# Machine-learning estimates for real and hypothetical materials (not calculations)

ML-r2SCAN+rVV10 and r2SCAN run on CaAu₂SnS₄ in No. 23 finished: Frohlich constant for electrons = 1.32
ML-r2SCAN meta-GGA run on BaSiN₂ in No. 64 finished: Frohlich constant for electrons = 2.62
ML-r2SCAN meta-GGA run on ZnGa₂TiO₆ in No. 44 finished: Frohlich constant for electrons = 3.22
ML-r2SCAN+rVV10 and r2SCAN run on NaBiS2 in R-3m finished: Frohlich constant for electrons = 1.36